Surrogate-model predictions

crystal, symmetry, system, method, remark, result
rutile germanium dioxide, -, "cobalt interstitial migration, q=+1", ML-predicted r²SCAN, -, migration barrier 0.6 eV
beta-Ga2O3, C2/m, P on Ga's site next to Si on Ga's site, ML-predicted HSE, -, binding energy (positive if they attract) (P_Ga(+2) + Si_Ga(+1) → P_Ga–Si_Ga(+3)) -0.48 eV
2H-molybdenum disulfide, No. 194, defect pair of a tin-on-molybdenum substitution and an oxygen-on-sulfur substitution, surrogate HSE, shallow levels aren't counted, transition level above valence band (-1/-2) 0.66 eV
hafnium silicate, No. 141, defect pair of a zinc-on-hafnium substitution and a titanium-on-hafnium substitution, surrogate HSE, -, binding energy (positive if they attract) (Ti_Hf(-2) + Zn_Hf(-2) → Ti_Hf–Zn_Hf(-4)) -1.11 eV
gallium arsenide, -, defect pair of chlorine at an interstitial site and an arsenic monovacancy, ML-HSE, -, binding energy (positive if they attract) (v_As(+1) + Cl_i(-1) → v_As–Cl_i(0)) 2.15 eV
rutile tin dioxide, No. 136, defect pair of an oxygen monovacancy and a scandium-on-tin substitution, ML-predicted HSE, -, binding energy (positive if they attract) (Fermi level at mid-gap) 1.23 eV
HfO2, P21/c, "Re migration by the vacancy mechanism, monoclinic, on Hf's site, paired with a vacancy of Hf, charge -1", ML-predicted HSE, -, migration barrier 3.44 eV
magnesium oxide, -, defect pair of lithium at an interstitial site and a nitrogen-on-oxygen substitution, ML-HSE, shallow levels aren't counted, transition level above valence band (+4/+2) 0.06 eV
wurtzite GaN, P63mc, interstitial Cr next to interstitial Li, surrogate HSE, -, binding energy (positive if they attract) (Cr_i(+3) + Li_i(+1) → Cr_i–Li_i(+4)) -1.13 eV
alpha-tin monoxide, -, defect pair of sodium at an interstitial site and a tantalum-on-tin substitution, ML-estimated HSE, -, binding energy (positive if they attract) (Fermi level at the valence band's top) -0.18 eV
boron nitride, No. 216, defect pair of nickel at an interstitial site and a beryllium-on-boron substitution, ML-HSE, -, binding energy (positive if they attract) (Be_B(-1) + Ni_i(+1) → Be_B–Ni_i(0)) 1.29 eV
hcp cobalt, -, vanadium–vacancy pair moving on the cobalt sublattice, estimated r²SCAN, -, migration barrier 0.8 eV
aluminum nitride, -, defect pair of a tin-on-aluminum substitution and a phosphorus-on-nitrogen substitution, ML-HSE, shallow levels aren't counted, transition level above valence band (+2/+1) 0.24 eV
α-Al2O3, R-3c, C on Al's site next to Re on Al's site, ML-HSE, shallow levels aren't counted, transition level below conduction band (+3/+2) 5.27 eV
α-quartz silica, -, "carbon interstitial migration, q=+2", ML-predicted r²SCAN, -, migration barrier 1.62 eV
zinc blende Si0.5Ge0.5, -, "defect pair of an oxygen-on-germanium substitution and a sodium-on-silicon substitution, an ordered alloy", ML-predicted HSE, -, binding energy (positive if they attract) (Na_Si(-1) + O_Ge(0) → Na_Si–O_Ge(-1)) 3.32 eV
monoclinic zirconia, -, defect pair of a sulfur-on-oxygen substitution and a gallium-on-zirconium substitution, estimated HSE, shallow levels aren't counted, transition level above valence band (+5/+3) 1.04 eV
wurtzite BeO, P63mc, P on O's site next to a vacancy of O, ML-HSE, -, binding energy (positive if they attract) (P_O(-1) + v_O(+2) → P_O–v_O(+1)) 2.71 eV
rutile titanium dioxide, -, "vanadium interstitial migration, q=+2", surrogate r²SCAN, -, migration barrier 1.52 eV
2H-WSe2, P63/mmc, Mo on W's site next to Zn on W's site, ML-estimated HSE, -, binding energy (positive if they attract) (Fermi level at the valence band's top) 0.04 eV
zinc oxide, -, "cobalt interstitial migration, q=+1", ML-predicted r²SCAN, -, migration barrier 0.77 eV
HfZrO4, Pc, "Zn on Zr's site next to interstitial Fe, an ordered alloy", surrogate HSE, shallow levels aren't counted, transition level above valence band (+2/+1) 1.31 eV
zinc selenide, -, defect pair of a zirconium-on-zinc substitution and a silicon-on-zinc substitution, ML-estimated HSE, -, binding energy (positive if they attract) (Si_Zn(+2) + Zr_Zn(+2) → Si_Zn–Zr_Zn(+4)) -1.29 eV
zinc telluride, -, defect pair of beryllium at an interstitial site and a phosphorus-on-zinc substitution, estimated HSE, -, binding energy (positive if they attract) (Fermi level at the valence band's top) -0.32 eV